Estimated by a model fitted to DFT

| crystal | space group | system | method | remark | result |
|---|---|---|---|---|---|
| Y3Al5O12 | Ia-3d | As on interstitial sites carrying total charge +3, garnet | ML-r2SCAN | - | kinetic barrier to long-range diffusion 1.21 eV |
| θ-Al2O3 | - | interstitial Li paired with Mg at a site normally held by Al at nearest-neighbour distance | ML-HSE06 | shallow levels aren't counted | +1/0 ionization level above the VBM 0.12 eV |
| germanium | - | Zn_Ge-O_i pair | ML-HSE06 | - | neutral complex dissociation energy 0.21 eV |
| bixbyite In2O3 | - | one N atom in place of a host O atom directly beside one Li atom in an interstitial position | ML-estimated HSE06 | - | neutral binding energy 1.19 eV |
| monoclinic HfO2 | P21/c | interstitial Na and the Y-on-Hf substitution side by side | ML-predicted HSE06 | - | binding energy at E_F = the conduction band's bottom 0.02 eV |
| tetragonal ZrO2 | - | Be_i with charge +2 | ML-estimated r2SCAN | - | energy barrier for diffusion (excluding formation) 1.27 eV |
| β-Si3N4 | - | Lu on Si's site next to a vacancy of Si | surrogate HSE06 | shallow levels aren't counted | transition level above valence band (0/-1) 1.34 eV |
| wurtzite AlN | - | 1NN complex of interstitial Co with the K_i defect | ML-predicted HSE06 | - | binding energy for E_F pinned at the conduction band's bottom 0.94 eV |